Estimated by a model fitted to DFT

P213 PtAl(110) on F-43m ZnS(110) was studied in ML-estimated r²SCAN+rVV10 (remark: this method failed a lab check: work of separation), where its work of separation equals 1.33 J/m2.
Within ML-estimated r²SCAN+rVV10, F-43m GaAs(100) on Fd-3m MgAl2O4(100) is found to have a work of separation of 2.21 J/m2.
Cu3Au-type NbIr<sub>3</sub> (111) deposited on face-centered cubic Pd (111) was studied in ML-estimated r²SCAN+rVV10, where its work of separation equals 5.01 J/m2.
Within ML-estimated r²SCAN+rVV10, hexagonal close-packed Lu (10-10) deposited on tetragonal CuAlSe<sub>2</sub> (103) (remark: this method failed a lab check: work of separation) is found to have a work of separation of 2.38 J/m2.